Approximate values: calculated results with some random noise added.

With approximate r2SCAN meta-GGA, the three-dimensional diffusion barrier (upper limit) for W$_{i}$ diffusion in wurtzite BeO (+2 charge state, unpaired electrons: 2) is about 1.8 eV.
The approximate r2SCAN meta-GGA data give the three-dimensional diffusion barrier (upper limit) for Pt$_{i}$ diffusion in tetragonal SnO (neutral) as about 2.3 eV.
If you need the two-dimensional migration barrier ΔE$_{m}$ in the (0 1 0) plane (upper limit) for Au migration by the interstitial mechanism in HfZrO4 (Pc, ordered ferroelectric, charge -1) (remark: In r2SCAN a form with the displaced host atom further from the guest, or the host further rearranged, lies up to 0.1 eV below the lowest compact form), approximate r2SCAN meta-GGA gives about 1.1 eV.
The short answer is that the approximate r2SCAN meta-GGA three-dimensional diffusion barrier (upper limit) for Al migration by the interstitial mechanism in SiO2 (P3221, α-quartz, charge +1) is about 2.4 eV.
Approximate r2SCAN meta-GGA predicts the three-dimensional diffusion barrier (upper limit) for Si$_{i}$ diffusion in θ-Al$_{2}$O$_{3}$ (+4 charge state) (remark: In r2SCAN a form with the displaced host atom further from the guest, or the host further rearranged, lies up to 0.2 eV below the lowest compact form) to be about 2.6 eV.
